Estimates from a network trained on simulations for real and hypothetical materials (not first-principles results).

According to ML-r²SCAN+U, Ag2CdCs4F8 in Pmma, orthorhombic has an estimated rate of change of the minimum vertical gap with the natural logarithm of volume of -0.7 eV.
At the ML-DFT (r2SCAN) level, TaMgLaCaO6 in F-43m, cubic shows an estimated rate of change of the minimum vertical gap with the natural logarithm of volume of -1.7 eV.